Surrogate-model predictions

Calculations on a film of P63/mmc Mg(10-11) on F-43m VFeSb(110) with ML-estimated r2SCAN+rVV10 (remark: this method failed a lab check: work of separation) yield a separation work of 2.19 J/m2.
Calculations on a film of Fm-3m NaF(100) on P21/c Ba3P14(010) with ML-estimated r2SCAN+rVV10 yield a separation work of 0.2 J/m2.
With ML-estimated r2SCAN+rVV10, we obtain for a film of P4/mmm PdHg(111) on Pmmn TaNi3(001) a separation work of 3.34 J/m2.
Calculations on Sc(0001) on top of CdF2(111) with ML-estimated r2SCAN+rVV10 (remark: this method failed a lab check: a work of adhesion's change between two substrates) yield an ideal work of separation (W_sep) of 3.75 J/m2.
With ML-estimated r2SCAN+rVV10, we obtain for a film of Im-3m W(110) on Pm-3m VTc(100) a separation work of 5.66 J/m2.
Calculations on a film of Im-3m Ta(110) on R-3m SrNiF6(11-20) with ML-estimated r2SCAN+rVV10 (remark: this method failed a lab check: work of separation) yield a separation work of 5.16 J/m2.
Calculations on a film of P63/mmc Ta3AlC2(0001) on Fm-3m Ca(111) with ML-estimated r2SCAN+rVV10 yield a separation work of 2.7 J/m2.
With ML-estimated r2SCAN+rVV10, we obtain for I4/mmm TiGa3(101) on Pm-3m AuZn(110) a separation work of 2.42 J/m2.
With ML-estimated r2SCAN+rVV10, we obtain for Hf(0001) on top of CdF2(110) (remark: this method failed a lab check: a work of adhesion's change between two substrates) an ideal work of separation (W_sep) of 3.13 J/m2.
Calculations on a film of Pm-3m SrTl(111) on Pm-3n V3Si(111) with ML-estimated r2SCAN+rVV10 yield a separation work of 2.15 J/m2.
Calculations on Pm-3m TiRu(100) on Fm-3m Ac(111) with ML-estimated r2SCAN+rVV10 yield a separation work of 3.39 J/m2.
With ML-estimated r2SCAN+rVV10, we obtain for a film of Fm-3m Rb2O(111) on P-3m1 SrMg2Sb2(0001) a separation work of 1.27 J/m2.
With ML-estimated r2SCAN+rVV10, we obtain for a film of Fd-3m LaPt2(110) on P21/c LaTaO4(001) (remark: this method failed a lab check: work of separation) a separation work of 1.67 J/m2.
Calculations on Pbam Ti9Se2(010) on P-421m AgYTe2(001) with ML-estimated r2SCAN+rVV10 (remark: this method failed a lab check: work of separation) yield a separation work of 1.03 J/m2.
With ML-estimated r2SCAN+rVV10, we obtain for a film of Pm-3m Ni3Si(110) on P-3m1 PdTe2(0001) a separation work of 2.64 J/m2.
With ML-estimated r2SCAN+rVV10, we obtain for a film of Fddd TiSi2(001) on P63/mmc NbSe2(0001) a separation work of 1.24 J/m2.